These calculated values have been blurred a little, so none is exact

With approximate r2SCAN, we obtain for P migration by the interstitial mechanism in Si3N4 (space group P63/m) (β-phase, charge +1) a barrier to migration in the [0 0 1] direction of 0.42 eV.
Calculations on a Li–Sc defect pair (Li_i–Sc_Hf) in monoclinic HfO2 with approximate HSE06 yield a (1+/0) thermodynamic transition level above the valence band edge of -0.06 eV.